Output of a DFT surrogate for possibly hypothetical materials

crystal & symmetry & case & theory & remark & result \\
\hline
In₁₁Te₁₆ & P4̄m2 & - & ML-r2SCAN+rVV10 & - & bulk elastic modulus 24.5 GPa \\
Mg₂₁Ni₃PRh₃ & Pm3̄m & - & ML-r2SCAN meta-GGA & - & free-carrier plasma frequency 3.78 eV \\
Ga₂Zr₂O₇ (100) surface & P2₁/c & from the bulk band edges & ML-r2SCAN meta-GGA & - & VBM depth below vacuum 7.96 eV \\
Zr₃Ti₂Cr₃Co₅Ge₃ & R3m & interchange of one Ti atom and one Zr atom, charge: 0 & ML-r2SCAN meta-GGA & - & formation energy of a close antisite pair -0.24 eV \\
Sr₂PtO₄ (001) surface & I4₁/acd & - & ML-r2SCAN meta-GGA & - & surface formation energy 0.71 J/m^2 \\
CuGeGaS4 & I-4 & - & ML-r2SCAN+U & - & formation enthalpy -0.59 eV per atom \\
CeCrHg2F10 & Cm & - & ML-HSE06 hybrid DFT & - & predicted VBM–CBM gap 1.92 eV \\
CaZrO₃–SrSnO₃ heterointerface, pseudomorphic on Sr₀.₅Pb₀.₅Sn₀.₇₅Ti₀.₂₅O₃(001) & - & - & an ML model of a dielectric-dependent hybrid with spin–orbit coupling & this method failed a lab check & valence band discontinuity ΔEv (positive if higher in CaZrO₃) 0.26 eV \\
NbPtB & Cmcm & - & ML-r2SCAN meta-GGA & - & formation enthalpy -0.74 eV per atom \\
BaLaU₃S₃ (100) surface & Cmcm & - & ML-r2SCAN meta-GGA & - & WF 2.45 eV \\
GeSbTeS glass (atomic ratio Ge:Sb:Te:S = 8:20:43:29) & - & - & ML-r2SCAN with HSE06's shift & a learned potential made the glass; this method failed a lab check & predicted optical band gap (Tauc) 0.86 eV \\
Ni₃FeGaTcO₈ & R3m & - & ML-r2SCAN+U & - & hole effective mass mh* 4.6 m_e \\
Bi(0001) on NaCl(001) (rock salt structure) & - & - & ML-r2SCAN+rVV10 with HSE06 band edges & - & electron Schottky barrier 3.16 eV \\
YF₃ & P6₃/m & Naᵢ, optimal growth conditions for forming the defect & ML-r2SCAN with HSE06 band edges & further charges may be stable & energy of defect formation with the Fermi level at the gap centre -1.71 eV \\
crystalline MoSc gate on a-Al₂O₃, with 7 interfacial O atoms per nm² & - & - & ML-r2SCAN meta-GGA & a learned potential made the glass; this method failed a lab check & effective work function 3.21 eV \\
Ca₇CdIn₁₆O₃₂ (210) surface & P4̄3m & from the bulk band edges & ML-HSE06 hybrid DFT & - & VBM depth below vacuum 6.60 eV \\
crystalline YZrN₂ gate on a-ZrO₂, with 4.5 interfacial O atoms per nm² & - & - & ML-r2SCAN meta-GGA & a learned potential made the glass & unrelaxed work of adhesion 5.05 J/m^2 \\
Cr2InIr5 & Amm2 & - & ML-r2SCAN meta-GGA & - & shear elastic modulus 125 GPa \\
tetragonal WO₃(001) contacted by WC-type ZrTe(101̄0) & - & - & ML-r2SCAN+rVV10 with HSE06 band edges & this method failed a lab check & electron Schottky barrier -0.47 eV \\
Ba₃CdTiWO₉ & P6₃mc & - & ML-r2SCAN meta-GGA & - & electron effective mass 2.76 m_e \\
K3Ca3CeBi4TeSe8 & R-3m & - & ML-r2SCAN+rVV10 & - & hole effective mass mh* 7.9 m_e \\
Sr₃Ge₂O₇ (100) surface & P2₁/m & - & ML-r2SCAN+D4 & - & VBM depth below vacuum 5.04 eV \\
La₂Hf₂O₇ & Fd3̄m & Sc_Hf & ML-HSE06 hybrid DFT & further charges may be stable & (0/+) level relative to the valence band maximum 0.72 eV \\
In₃Au₄ & I4/mmm & - & ML-r2SCAN meta-GGA & - & free-carrier plasma frequency 6.90 eV \\
YCr₂As₃ (101̄0) surface & P6₃/mmc & - & ML-r2SCAN+rVV10 & - & WF 4.60 eV \\
β-Al₀.₅In₀.₂₅Ga₁.₂₅O₃–β-Al₁.₂₅In₀.₂₅Ga₀.₅O₃ heterointerface, pseudomorphic on β-AlGaO₃(2̄01) & - & - & an ML model of a dielectric-dependent hybrid with spin–orbit coupling & this method failed a lab check & valence band discontinuity ΔEv (positive if higher in β-Al₀.₅In₀.₂₅Ga₁.₂₅O₃) 0.29 eV \\
Ca2Ta3Sn8Hg2 & P-62m & (10-10) surface & ML-r2SCAN+rVV10 & - & WF 3.98 eV \\
Mg₂CdWO₆ (022̄1) surface & R3 & from the bulk band edges & ML-HSE06 hybrid DFT & - & VBM depth below vacuum 8.04 eV \\
Ti₁₃.₁P₁₂Pb₆.₂Mg₃.₁O₆₅.₆ glass & - & - & ML-r2SCAN+rVV10 & a learned potential made the glass & tensile modulus 63 GPa \\
Lu₂Pd₂O₅ & P4₂/m & Oᵢ & ML-r2SCAN with HSE06 band edges & further charges may be stable & (−/0) level relative to the valence band maximum 1.60 eV \\
Sb₁₆Te₂₁S₃ & P1̄ & V_S[0], S-rich chemical potentials & ML-r2SCAN+rVV10 & - & defect formation enthalpy ΔHf 1.51 eV \\
SnPTe glass (atomic ratio Sn:P:Te = 25:37:38) & - & - & ML-r2SCAN with HSE06's shift & a learned potential made the glass; this method failed a lab check & predicted optical band gap (Tauc) 0.41 eV \\